These calculated values have been blurred a little, so none is exact

Compound & Space group & System & Functional & Remark & Result \\
\hline
wurtzite AlN & P63mc & Hf replacing an Al atom next to a vacant Al site & approximate HSE06 & - & transition level above valence band (+1/0) 0.97 eV \\
bixbyite In2O3 & - & Hf on the In sublattice and the Mo_In substitutional defect on neighbouring sites & approximate HSE06 & - & transition level above valence band (+3/+2) 2.46 eV \\
polar orthorhombic HfO2 & - & Al_Hf-La_Hf pair & approximate HSE06 & the host may rearrange around Al_Hf–La_Hf(+1); the host may rearrange around Al_Hf–La_Hf(0) & ε(+1/0) − E_V 0.94 eV \\
diamond cubic Si & - & Ge on Si's site next to In on Si's site & approximate HSE06 & Ge_Si–In_Si(0) may not be converged & location of ε(0/-1) above the valence band edge -0.07 eV \\
wurtzite GaN & - & Ga monovacancy in the first coordination shell of substitutional Si on the Ga site & approximate HSE06 & - & -1/-2 ionization level above the VBM 2.03 eV \\